Estimated by a model fitted to DFT

| Formula | Functional | Remark | Work of separation W_sep [J m⁻²] |
|---|---|---|---|
| ScSe(100) grown on BaHCl(101) | ML-estimated r2SCAN+rVV10 | this method failed a lab check: work of separation | 0.6 |
| PdSb₂(111) grown on bcc W(100) | ML-estimated r2SCAN+rVV10 | - | 3.7 |
| Hf(0001) grown on Ca₃BN₃(110) | ML-estimated r2SCAN+rVV10 | this method failed a lab check: work of separation | 2 |
| P-3m1 Ac2O3(01-11) on P-421m AgYTe2(101) | ML-estimated r2SCAN+rVV10 | - | 1.1 |
| NiSi₂(111) grown on RbLuS₂(0001) | ML-estimated r2SCAN+rVV10 | this method failed a lab check: work of separation | 0.4 |
| TiSi₂(021) [Cmcm] grown on ZrPtGe(001) | ML-estimated r2SCAN+rVV10 | - | 3 |
| NdCd(111) grown on LaMg(111) | ML-estimated r2SCAN+rVV10 | - | 2.2 |
| Fm-3m HfO2(110) on Pnma BaCl2(001) | ML-estimated r2SCAN+rVV10 | - | 0.9 |
| TaSi₂(101̄0) grown on NaCl(110) | ML-estimated r2SCAN+rVV10 | this method failed a lab check: work of separation | 0.8 |
| Pm-3m VIr3(110) on P6/mmm NdGa2(0001) | ML-estimated r2SCAN+rVV10 | - | 4.5 |
| B-terminated NbB₂(0001) (aluminium diboride structure) with a TiN(001) overlayer | ML-estimated r2SCAN+rVV10 | this method has passed no lab check, and failed one on pairs that react | 2.1 |
| Ta₂Se(001) grown on AgInTe₂(001) | ML-estimated r2SCAN+rVV10 | this method failed a lab check: work of separation | 0.3 |
| ZrGe(001) grown on hexagonal La(0001) | ML-estimated r2SCAN+rVV10 | - | 2.4 |
| ScPt(110) grown on ScPd₃(100) | ML-estimated r2SCAN+rVV10 | - | 3.3 |
| Pm-3m SrHg(100) on P63/mcm Hf5Si3(10-10) | ML-estimated r2SCAN+rVV10 | - | 2.3 |
| P63/mcm Ti5Si3(10-10) on Im-3m Ta(100) | ML-estimated r2SCAN+rVV10 | - | 4.2 |
| P-3m1 TiTe2(0001) on Cmcm AgCuS(001) | ML-estimated r2SCAN+rVV10 | this method failed a lab check: work of separation | 0.6 |
| Pm-3m LaPd3(100) on P21/c NdSe2(100) | ML-estimated r2SCAN+rVV10 | this method failed a lab check: work of separation | 2 |
| R-3c TeO3(01-12) on C2/c BiVO4(010) | ML-estimated r2SCAN+rVV10 | - | 1.9 |
| B-terminated ScB₂(112̄1) (aluminium diboride structure) with a Ca(111) overlayer | ML-estimated r2SCAN+rVV10 | this method has passed no lab check, and failed one on pairs that react | 2.6 |
| P63/m Nb3S4(11-20) on P-3m1 Ni2In3(01-11) | ML-estimated r2SCAN+rVV10 | - | 1 |
| Al₂SiO₅(101) (andalusite structure) with a Fe(110) overlayer | ML-estimated r2SCAN+rVV10 | this method failed a lab check: a work of adhesion's change between two substrates | 1.2 |
| FeNi(100) grown on BeTe(110) | ML-estimated r2SCAN+rVV10 | this method failed a lab check: work of separation | 1.5 |
| MgAs₄(101) grown on ZnO(101̄0) | ML-estimated r2SCAN+rVV10 | - | 1.2 |